README: all listed values are machine-learned estimates of what the stated method would give and should not be cited as calculations or measurements. Some random noise has been added.

At the ML-predicted r2SCAN+rVV10 level, the work of separation for Rh(001) on bixbyite-type Sc2O3(110) with S at 0.44 monolayer coverage between them (remark: this method failed a lab check: a work of adhesion's change between two substrates) is 0.7 J/m².
For the relaxed work of separation (impurity left on the energetically preferred surface) for a layer of Re(0001) on a substrate of zircon-type YVO4(100) with C at a coverage of 1/4 ML sandwiched between them (remark: not checked against measurements), the ML-predicted DFT-r2SCAN value is 0.9 J/m².
For Na(110) in contact with ZrO2(111) (baddeleyite type) across an interface containing F at 13.2 atoms per nm² (remark: not checked against measurements), we find the ML-predicted DFT-r2SCAN relaxed film-substrate work of separation to be about 1.0 J/m².
For an overlayer of Ag(001) on molybdenum disilicide-type WSi2(001) with B impurities at 1.1e15 cm⁻² at the buried interface (remark: this method has passed no lab check, and failed one on pairs that react), the relaxed work of separation at the ML-predicted r2SCAN+rVV10 level of theory is 1.9 J/m².
For MoSi-terminated A15-type Mo3Si(001) covered first with 7.4e14 atoms/cm² of P and then with Cu(111) (remark: this method has passed no lab check, and failed one on pairs that react), ML-predicted r2SCAN+rVV10 gives the relaxed work of separation (cost per unit area of detaching the film, with the impurity on the more favourable face) as 2.08 J/m².
Property: relaxed work of separation (impurity left on the energetically preferred surface); system: X1 oxyorthosilicate-type La2SiO5(100) covered first with 0.45 ML of H and then with Co(0001) (remark: this method failed a lab check: a work of adhesion's change between two substrates); ML-predicted r2SCAN+rVV10 value: 0.7 J/m².
The ML-predicted DFT-r2SCAN result for the relaxed separation work (lower of the values for leaving the impurity on the film or on the substrate) of B-terminated CuAl2-type W2B(001) coated with Au(111), with N impurities at 8.7e14 cm⁻² at the boundary (remark: not checked against measurements) is 0.4 J/m².
For the relaxed adhesion energy (work per area to split the interface, minimized over which surface keeps the impurity) for Ag(001) in contact with ZrO2(101) (tetragonal zirconia type) across an interface containing 1.20 ML of S (remark: not checked against measurements), the ML-predicted DFT-r2SCAN value is 0.0 J/m².
The short answer is that the ML-predicted r2SCAN+rVV10 interfacial work of separation (both surfaces relaxed, impurity retained by the one that binds it more strongly) for the TiAl(101)/HfO2(001) (tetragonal zirconia type) junction incorporating 7.9 atoms of Ti per square nanometre (remark: this method failed a lab check: a work of adhesion's change between two substrates) is 2.8 J/m².
For Pt(111) on spinel-type MgAl2O4(001) with Ti impurities at 8.4e14 cm⁻² between them (remark: not checked against measurements), we find the ML-predicted DFT-r2SCAN work of separation after relaxation to be about 0.6 J/m².
The ML-predicted DFT-r2SCAN functional places the relaxed separation energy per unit area for Sn(100) on rock salt-type VN(001) with S at 11.9 atoms per nm² trapped beneath the film (remark: not checked against measurements) at 0.74 J/m².
Evaluating the relaxed work of separation (cost per unit area of detaching the film, with the impurity on the more favourable face) for Au(111) on ζ-Fe2N-type W2C(111) with Cl at 0.92 monolayer coverage between them (remark: this method has passed no lab check, and failed one on pairs that react) with ML-predicted r2SCAN+rVV10 gives 0.7 J/m².
In ML-predicted DFT-r2SCAN, the relaxed interfacial work of separation associated with the Pt3Sn(111)/SiO2(0001) (quartz type) interface with 8.5 atoms of F per square nanometre (remark: not checked against measurements) is about 0.1 J/m².
The ML-predicted DFT-r2SCAN result for the work of separation (relaxed separated slabs minus the joined interface, per unit area, with the impurity on its preferred side) of a layer of Au(111) on a substrate of FeSi-type CoSi(110) with 1.2e15 atoms/cm² of O sandwiched between them (remark: not checked against measurements) is 0.0 J/m².
In ML-predicted DFT-r2SCAN, the relaxed work of adhesion associated with an overlayer of Ag(001) on In2O3(0001) (corundum type) with 13.4 P atoms per square nanometre at the buried interface (remark: not checked against measurements) is 0.82 J/m².
For the relaxed work of separation for Ru(0001) bonded to C-terminated ζ-Fe2N-type W2C(110) with Ti at 7.5 atoms per nm² in between (remark: not checked against measurements), the ML-predicted DFT-r2SCAN value is 3.79 J/m².
ML-predicted r2SCAN+rVV10 relaxed work of separation (cost per unit area of detaching the film, with the impurity on the more favourable face) for Sn(100) deposited over C impurities at 1.0e15 cm⁻² on tugarinovite-type MoO2(010) (remark: this method has passed no lab check, and failed one on pairs that react): 0.5 J/m².
